Calculated results with some random noise added

Germanium on the silicon site neighboring copper in an interstitial position (Ge_Si–Cu_i) in α-quartz SiO2 was studied in approximate HSE06 (remark: the host may rearrange around Ge_Si–Cu_i(-1); the host may rearrange around Cu_i(-1)), where its pair binding energy (energy released on pairing) for (Ge_Si-Cu_i)^{-} from Ge_Si^{0} + Cu_i^{-} equals 1.65 eV.

Within approximate HSE06, magnesium on the gallium site neighboring sulfur on the phosphorus site (Mg_Ga–S_P) in zinc-blende GaP is found to have a pair binding energy (energy released on pairing) for Fermi energy at the valence band edge of 0.6 eV.